Estimates, from a fitted model

# ML-estimated volume per atom [Å^3]
Ga2H4Pd: 11.8
Br4Cs2Pd: 42
Eu3Sb12Ir4 (#194): 25
BPO3 (#62): 12.9
SbBrO5 (#33): 15.4
CuFeBaSmO5: 13.0
Zn0.1Ni0.9Br2: 25
TlSbPt2: 20
Sn20Cs31: 48
Li2CaCr7H2O4: 10.3
Ni3CaRb7F15: 16.6
NdTl9Se6 (#87): 29
La0.03V0.97SnCl3: 24
LiSbTe6S16O6F30: 18.5
BaTlTe3: 37
AlIn5Li16N2O14: 10.0